ML-DFT (PBEsol) predicts that La2Si2O7 in Pnma, no. 62 (remark: without LO-TO splitting) has a highest optical phonon frequency at Γ of 1030 cm-1.
ML-r2SCAN+rVV10 predicts that MnGe2Se4 in Pbam, no. 55 has a predicted energy gap of 0.00 eV.